{"compound": "ZrIn₂NaO₂C₂", "space_group": "R-3m, #166", "method": "ML-PBEsol", "shear modulus μ [GPa]": 50}
{"compound": "Yb3Co2", "space_group": "P4/mbm", "method": "ML-r2SCAN", "shear modulus μ [GPa]": 22.6}
{"compound": "BeCu2S6I2Br2", "space_group": "P-1", "method": "ML-r2SCAN+D4", "shear modulus μ [GPa]": 8.1}
{"compound": "Rh₂₁Pd₄Fe₂₇Zn₆Zr", "space_group": "I-42m, #121", "method": "ML-r2SCAN", "shear modulus μ [GPa]": 71}
{"compound": "α-V₅As₃", "method": "ML-r2SCAN", "shear modulus μ [GPa]": 92}
{"compound": "Au₈Pt", "space_group": "I4/mmm, #139", "method": "ML-r2SCAN", "shear modulus μ [GPa]": 23.4}
{"compound": "MnScGe", "space_group": "P4/nmm, #129", "method": "ML-r2SCAN+rVV10", "shear modulus μ [GPa]": 65}
{"compound": "Rh₅Ru₄", "space_group": "I4/mmm, #139", "method": "ML-r2SCAN+rVV10", "shear modulus μ [GPa]": 196}
{"compound": "Sc₁₅Si₆S₈", "space_group": "I4/mmm, #139", "method": "ML-r2SCAN", "shear modulus μ [GPa]": 64}
{"compound": "HfMn₁₂Sr₂₆O₄₀", "space_group": "Cm, #8", "method": "ML-r2SCAN", "shear modulus μ [GPa]": 54}
{"compound": "Tl₂Co₂BiSbIr₂", "space_group": "Cmcm, #63", "method": "ML-r2SCAN+rVV10", "shear modulus μ [GPa]": 26.8}
{"compound": "NbInPt10", "space_group": "P21/c", "method": "ML-r2SCAN", "shear modulus μ [GPa]": 78}
{"compound": "S₁₁H₁₇NO", "space_group": "C2, #5", "method": "ML-r2SCAN+rVV10", "shear modulus μ [GPa]": 4.49}
{"compound": "Co₄Y", "space_group": "I4/mmm, #139", "method": "ML-r2SCAN", "shear modulus μ [GPa]": 53}
{"compound": "V₂NbC", "space_group": "I-42m, #121", "method": "ML-r2SCAN", "shear modulus μ [GPa]": 105}
{"compound": "Mn₄GeSe₂", "space_group": "I4/mmm, #139", "method": "ML-r2SCAN", "shear modulus μ [GPa]": 15.3}
{"compound": "Ta₂Ba₄O₉", "space_group": "P-6, #174", "method": "ML-r2SCAN", "shear modulus μ [GPa]": 34.9}
{"compound": "Al₆Sc₂Ce", "space_group": "I4₁/amd, #141", "method": "ML-r2SCAN", "shear modulus μ [GPa]": 59}
{"compound": "SrEuO₂H₂I₂", "space_group": "Cm, #8", "method": "ML-r2SCAN", "shear modulus μ [GPa]": 12.3}
{"compound": "Rh6Zn5P", "space_group": "Immm", "method": "ML-r2SCAN", "shear modulus μ [GPa]": 82}
{"compound": "Sn₅In₁₂Te₁₂", "space_group": "I-43m, #217", "method": "ML-PBEsol", "shear modulus μ [GPa]": 12.3}
{"compound": "Pt₂Ag₉Mg₇Ca", "space_group": "R-3, #148", "method": "ML-r2SCAN", "shear modulus μ [GPa]": 25.5}
{"compound": "ordered ZnI₀.₃₇₅Br₀.₅Cl₁.₁₂₅", "space_group": "Cm, #8", "method": "ML-r2SCAN+rVV10", "shear modulus μ [GPa]": 7.7}
{"compound": "Pt₂RuIr₂Ti₂Hf", "space_group": "F222, #22", "method": "ML-r2SCAN", "shear modulus μ [GPa]": 104}